crystal  symmetry  system  theory  result
germanium(IV) sulfide  P6₃mc, hexagonal  V_Ge[0] defect, germanium chemical potential at its upper limit  ML-r²SCAN+rVV10  change of net moment 0.00 μB
AlF₆LiRb₂  R3̄m, rhombohedral  (011̄2) facet  ML-DFT (r2SCAN)  tensile surface stress averaged over directions 0.34 N/m